All values below are estimates from a machine-learned model of what the named method would give, not calculations or measurements. Some random noise has been added.

This section concerns a substitutional phosphorus atom placed at the TiN-on-Si(111) interface (remark: an idealized interface), whose interface segregation energy (lowest-energy interface site minus semiconductor bulk site) in estimated DFT-r2SCAN is about -0.90 eV.
Our estimated DFT-r2SCAN estimate of the minimum segregation energy (interface minus semiconductor interior, at the most favourable site) for an interface between Ti$_{5}$Si$_{3}$ and Ge(001) containing interstitial manganese (remark: an idealized interface) is about -3.4 eV.
In the estimated DFT-r2SCAN description of an extra oxygen atom between lattice sites at the interface of SiGe(001) with an overlayer of HfGe (remark: an idealized interface), the segregation energy per dopant atom is -1.8 eV.
According to estimated DFT-r2SCAN, the segregation energy (negative when the best interface site is more stable than a site inside the semiconductor) for the Li (bcc)/Ge(111) heterointerface hosting one phosphorus atom in place of a host Ge atom (remark: an idealized interface) equals -1.3 eV.
Entry for boron on a host lattice site placed at the Al-on-Ge(001) interface (remark: an idealized interface): estimated DFT-r2SCAN bulk-to-interface transfer energy (dopant energy at the best interface site minus that in the semiconductor) = -0.26 eV.
For selenium occupying one Si site at the interface between Ti$_{2}$In$_{5}$ and Si(001) (remark: an idealized interface), estimated DFT-r2SCAN gives the solute segregation energy (energy with the dopant at its preferred interface site less that with it in the semiconductor) as -2.3 eV.
We consider an extra tantalum atom between lattice sites at the SiGe(001) face beneath a layer of amorphous Ca$_{0.8}$Ge$_{0.2}$O$_{1.2}$ (remark: an idealized interface; a learned potential made the glass), for which the estimated DFT-r2SCAN segregation energy (minimum dopant energy over interface sites minus its energy within the semiconductor) is -2.6 eV.
Estimated energy of segregation (dopant at the optimal interface site minus dopant in the semiconductor) for the molybdenum interstitial at the interface of amorphous Al$_{0.9}$Mg$_{0.1}$O$_{1.45}$ on SiGe(001) (remark: an idealized interface; a learned potential made the glass) (estimated DFT-r2SCAN): about -0.12 eV.
The estimated DFT-r2SCAN functional places the best-site segregation energy (interface minus semiconductor interior) for one beryllium atom in place of a host Si atom at the Si(001) face beneath a layer of ZrVSi (remark: an idealized interface) at -2.3 eV.
